ML estimates for known or invented materials (not calculations)

copper manganese oxide (Cu2Mn3O8) [C2/m] by ML-r2SCAN+U (remark: without LO-TO splitting) => highest Γ-point phonon frequency 703 cm^-1
magnesium zinc telluride (Mg2ZnTe3) [Cc] by ML-r2SCAN+rVV10 (remark: without LO-TO splitting) => highest Γ-point phonon frequency 267 cm^-1
Rb2BaAl4TeMo4O22 [P-3m1] by ML-r2SCANh (remark: without LO-TO splitting) => highest Γ-point phonon frequency 1021 cm^-1
CuAg2P2O7 [C2/c] by ML-r2SCAN (remark: without LO-TO splitting) => highest Γ-point phonon frequency 1149 cm^-1